Machine-learning estimates, not calculations

Q: What does ML-predicted r2SCAN+rVV10 give for P-62m TaN(10-10) on R-3 BiI3(0001) (remark: this method failed a lab check: work of separation)?
A: The work of separation is 1.33 J/m².

Task: estimate the ML-predicted r2SCAN+rVV10 result for a film of manganese antimonide (10-10) [P6_3/mmc] on InGaN2(100) [Pmc2_1] [wurtzite (11-20)] (remark: this method failed a lab check: work of separation).
Answer: work of separation 1.49 J/m²

Q: What does ML-predicted r2SCAN+rVV10 give for a film of Ir3Si(001) [I4/mcm] on tungsten(100) [Im-3m]?
A: The work of separation is 6.52 J/m².

Q: What does ML-predicted r2SCAN+rVV10 give for a film of Ag2BaS2(0001) [P-3m1] on LaAsTe(001) [Pnma]?
A: The work of separation is 1.17 J/m².

Q: What does ML-predicted r2SCAN+rVV10 give for the magnesium(0001)–lanthanum scandate (100) interface (remark: this method failed a lab check: a work of adhesion's change between two substrates)?
A: The work of separation is 1.01 J/m².

Task: estimate the ML-predicted r2SCAN+rVV10 result for a film of vanadium(110) [Im-3m] on Pt2B(0001) [P6_3/mmc].
Answer: work of separation 5.22 J/m²

Task: estimate the ML-predicted r2SCAN+rVV10 result for a film of TmTl(111) [Pm-3m] on LiGa(111) [Fd-3m].
Answer: work of separation 1.55 J/m²

Task: estimate the ML-predicted r2SCAN+rVV10 result for a film of lithium antimonide (110) [Fm-3m] on thallium bromide (110) [Pm-3m].
Answer: work of separation 0.73 J/m²

Task: estimate the ML-predicted r2SCAN+rVV10 result for a film of platinum(II) sulfide (001) [P4_2/mmc] on lanthanum phosphide (100) [Fm-3m].
Answer: work of separation 1.06 J/m²

Task: estimate the ML-predicted r2SCAN+rVV10 result for P-62m Pd2Ge(10-10) on P63/mmc Ru(10-10).
Answer: work of separation 3.86 J/m²

Q: What does ML-predicted r2SCAN+rVV10 give for Fm-3m MnO(100) on I4/mcm SrS2(001)?
A: The work of separation is 0.71 J/m².

Q: What does ML-predicted r2SCAN+rVV10 give for a film of titanium disilicide (001) [Cmcm] on CaZn2P2(0001) [P-3m1] (remark: this method failed a lab check: work of separation)?
A: The work of separation is 1.32 J/m².

Q: What does ML-predicted r2SCAN+rVV10 give for a film of uranium trioxide (100) [Pm-3m] on gallium arsenide (100) [F-43m]?
A: The work of separation is 1 J/m².

Task: estimate the ML-predicted r2SCAN+rVV10 result for a film of MgSe2(100) [Pa-3] on silicon carbide (100) [F-43m].
Answer: work of separation 2.79 J/m²

Task: estimate the ML-predicted r2SCAN+rVV10 result for P63/mmc GaSe(0001) on P-31m Li2ZrF6(10-11).
Answer: work of separation 0.18 J/m²

Task: estimate the ML-predicted r2SCAN+rVV10 result for a film of YAg(110) [Pm-3m] on barium molybdate (101) [I4_1/a] (remark: this method failed a lab check: work of separation).
Answer: work of separation 1.29 J/m²

Task: estimate the ML-predicted r2SCAN+rVV10 result for a film of gold(111) [Fm-3m] on YNi2(100) [Fd-3m].
Answer: work of separation 3.06 J/m²

Task: estimate the ML-predicted r2SCAN+rVV10 result for a film of TbHg(110) [Pm-3m] on niobium monoboride (010) [Cmcm].
Answer: work of separation 3.23 J/m²

Task: estimate the ML-predicted r2SCAN+rVV10 result for Cmcm VB(010) on Cmcm CaAg(010).
Answer: work of separation 2.16 J/m²

Task: estimate the ML-predicted r2SCAN+rVV10 result for R-3m CuCrO2(1-102) on Fm-3m MgO(100).
Answer: work of separation 1.65 J/m²

Task: estimate the ML-predicted r2SCAN+rVV10 result for a film of niobium diboride (10-11) [P6/mmm] on nickel arsenide (10-11) [P6_3/mmc].
Answer: work of separation 2.54 J/m²

Q: What does ML-predicted r2SCAN+rVV10 give for the cerium(111)–C54-type titanium disilicide (001) interface (remark: this method has passed no lab check, and failed one on pairs that react)?
A: The work of separation is 2.75 J/m².

Q: What does ML-predicted r2SCAN+rVV10 give for P63/mmc Zr3Al3C5(0001) on P6/mmm AlB2(0001)?
A: The work of separation is 2.75 J/m².

Task: estimate the ML-predicted r2SCAN+rVV10 result for a film of Hf3AlN(001) [Cmcm] on iron diphosphide (010) [Pnnm] (remark: this method failed a lab check: work of separation).
Answer: work of separation 3 J/m²

Q: What does ML-predicted r2SCAN+rVV10 give for a film of niobium nitride (100) [Fm-3m] on Ag2BaGeS4(001) [I-42m] (remark: this method failed a lab check: work of separation)?
A: The work of separation is 0.98 J/m².

Q: What does ML-predicted r2SCAN+rVV10 give for a film of silver(111) [Fm-3m] on copper(110) [Fm-3m]?
A: The work of separation is 2.69 J/m².

Q: What does ML-predicted r2SCAN+rVV10 give for a film of ThRh3(111) [Pm-3m] on tellurium dioxide (100) [P4_12_12] (remark: this method failed a lab check: work of separation)?
A: The work of separation is 2.49 J/m².

Q: What does ML-predicted r2SCAN+rVV10 give for a film of lead titanate (100) [P4mm] on zinc selenide (100) [F-43m]?
A: The work of separation is 1.11 J/m².

Q: What does ML-predicted r2SCAN+rVV10 give for a film of nickel subsulfide (10-11) [R32] on iron monoboride (210) [Pnma]?
A: The work of separation is 2.09 J/m².

Q: What does ML-predicted r2SCAN+rVV10 give for a film of LiC(101) [Immm] on rubidium bromide (100) [Fm-3m]?
A: The work of separation is 0.27 J/m².

Q: What does ML-predicted r2SCAN+rVV10 give for a film of LuPd(111) [Pm-3m] on TmIn3(111) [Pm-3m]?
A: The work of separation is 2.3 J/m².

Task: estimate the ML-predicted r2SCAN+rVV10 result for a film of CoPt(100) [P4/mmm] on Ti6Ge5(110) [Ibam].
Answer: work of separation 4.37 J/m²